| Crystal | Space group | Method | Remark | Result |
|---|---|---|---|---|
| RuV on amorphous ZrO2 | - | ML-r2SCAN meta-GGA | a learned potential made the glass | work of separation W_sep without relaxation 2.99 J/m^2 |
| MnLi₁₂O₇ | Cm | ML-r2SCAN+U | - | ΔH_f -1.99 eV/atom |